Surrogate-model predictions

crystal & space group & case & functional & result \\
\hline
ferroelectric orthorhombic HfO2 & - & (Lu_Hf + C_O) complex & ML-HSE06 hybrid DFT & binding energy Eb (Fermi level at the host's own trapped hole's level, energy released on pairing) 0.81 eV \\
diamond-cubic Ge & No. 227 & (Li_Ge + Bi_Ge) complex & surrogate HSE06 hybrid DFT & binding energy Eb (Bi_Ge⁺ + Li_Ge³⁻ ⇌ (Bi_Ge-Li_Ge)²⁻, energy released on pairing) 1.2 eV \\
diamond (C) & - & (Sn_C + Si_C) complex & ML-estimated HSE06 hybrid DFT & binding energy Eb (neutral defects, energy released on pairing) -3.18 eV \\
monoclinic ZrO2 & P21/c & Cu on Zr's site next to Se on O's site & surrogate HSE06 hybrid DFT & binding energy Eb (Cu_Zr⁻ + Se_O⁰ ⇌ (Cu_Zr-Se_O)⁻, energy released on pairing) 2.21 eV \\